Estimated by a model fitted to DFT

beta-Si3N4, Y_Si–Ta_Si complex by surrogate HSE06 hybrid DFT (remark: shallow levels aren't counted) -> transition level below conduction band (0/-1) 1.48 eV